{"formula": "monolayer PtS2 on TiTe2", "xc": "ML-r2SCAN+rVV10", "unrelaxed work of adhesion [J/m^2]": 0.27}
{"formula": "Cr (110) contact to 1L-GaSe", "xc": "ML-r2SCAN+rVV10", "unrelaxed work of adhesion [J/m^2]": 1.37}
{"formula": "monolayer WSSe (Se side down) on NbSe2", "xc": "ML-r2SCAN+rVV10", "unrelaxed work of adhesion [J/m^2]": 0.32}
{"formula": "monolayer PbI2 on graphite", "xc": "ML-r2SCAN+rVV10", "unrelaxed work of adhesion [J/m^2]": 0.21}
{"formula": "Ti2CCl2 contact to 1L-SnSe2", "xc": "ML-r2SCAN+rVV10", "unrelaxed work of adhesion [J/m^2]": 0.23}
{"formula": "monolayer InSe on Sc(0001)", "xc": "ML-r2SCAN+rVV10", "unrelaxed work of adhesion [J/m^2]": 5.61}
{"formula": "Cu (111) contact to 1L-ZrSe3", "xc": "ML-r2SCAN+rVV10", "unrelaxed work of adhesion [J/m^2]": 1.52}
{"formula": "monolayer SnSe on Cu(110)", "xc": "ML-r2SCAN+rVV10", "unrelaxed work of adhesion [J/m^2]": 1.56}
{"formula": "Al (110) contact to 1L-MoTe2", "xc": "ML-r2SCAN+rVV10", "unrelaxed work of adhesion [J/m^2]": 0.58}
{"formula": "Pd (111) contact to 1L-PbI2", "xc": "ML-r2SCAN+rVV10", "unrelaxed work of adhesion [J/m^2]": 1.11}
{"formula": "HfN (100) contact to 1L-InSe", "xc": "ML-r2SCAN+rVV10", "unrelaxed work of adhesion [J/m^2]": 2.21}
{"formula": "CoSi2 (111) contact to 1L-WSSe (Se side down)", "xc": "ML-r2SCAN+rVV10", "unrelaxed work of adhesion [J/m^2]": 0.37}
{"formula": "TiTe2 contact to 1L-GaSe", "xc": "ML-r2SCAN+rVV10", "unrelaxed work of adhesion [J/m^2]": 0.25}
{"formula": "monolayer MoTe2 on Ga(010)", "xc": "ML-r2SCAN+rVV10", "unrelaxed work of adhesion [J/m^2]": 0.64}
{"formula": "VSe2 contact to 1L-MoS2", "xc": "ML-r2SCAN+rVV10", "unrelaxed work of adhesion [J/m^2]": 0.31}
{"formula": "monolayer MoS2 on 1T-TaS2", "xc": "ML-r2SCAN+rVV10", "unrelaxed work of adhesion [J/m^2]": 0.31}
{"formula": "HfTe2 contact to 1L-MoSi2N4", "xc": "ML-r2SCAN+rVV10", "unrelaxed work of adhesion [J/m^2]": 0.27}
{"formula": "NbSe2 contact to 1L-WSSe (S side down)", "xc": "ML-r2SCAN+rVV10", "unrelaxed work of adhesion [J/m^2]": 0.30}
{"formula": "monolayer SnSe2 on Rh(100)", "xc": "ML-r2SCAN+rVV10", "unrelaxed work of adhesion [J/m^2]": 5.18}
{"formula": "Ir (100) contact to 1L-PtS2", "xc": "ML-r2SCAN+rVV10", "unrelaxed work of adhesion [J/m^2]": 2.19}
{"formula": "Ti2CCl2 contact to 1L-GaSe", "xc": "ML-r2SCAN+rVV10", "unrelaxed work of adhesion [J/m^2]": 0.23}
{"formula": "Pt3Sn (111) contact to 1L-phosphorene", "xc": "ML-r2SCAN+rVV10", "unrelaxed work of adhesion [J/m^2]": 2.09}
{"formula": "Cu3Au (111) contact to 1L-BiOI", "xc": "ML-r2SCAN+rVV10", "unrelaxed work of adhesion [J/m^2]": 0.47}
{"formula": "CoSi2 (111) contact to 1L-MoS2", "xc": "ML-r2SCAN+rVV10", "unrelaxed work of adhesion [J/m^2]": 0.37}
{"formula": "monolayer arsenene on Cu(111)", "xc": "ML-r2SCAN+rVV10", "unrelaxed work of adhesion [J/m^2]": 1.22}
{"formula": "ZrC (100) contact to 1L-Bi2Te3", "xc": "ML-r2SCAN+rVV10", "unrelaxed work of adhesion [J/m^2]": 0.51}
{"formula": "HfSiS contact to 1L-PtSe2", "xc": "ML-r2SCAN+rVV10", "unrelaxed work of adhesion [J/m^2]": 0.30}
{"formula": "RhTe2 contact to 1L-WSi2N4", "xc": "ML-r2SCAN+rVV10", "unrelaxed work of adhesion [J/m^2]": 0.29}
{"formula": "Ag (111) contact to 1L-α-In2Se3 (tetrahedral In down)", "xc": "ML-r2SCAN+rVV10", "unrelaxed work of adhesion [J/m^2]": 0.55}
{"formula": "Rh (111) contact to 1L-GaS", "xc": "ML-r2SCAN+rVV10", "unrelaxed work of adhesion [J/m^2]": 1.23}
{"formula": "1T-TaSe2 contact to 1L-PtS2", "xc": "ML-r2SCAN+rVV10", "unrelaxed work of adhesion [J/m^2]": 0.29}
{"formula": "ZrC (100) contact to 1L-GaS", "xc": "ML-r2SCAN+rVV10", "unrelaxed work of adhesion [J/m^2]": 0.50}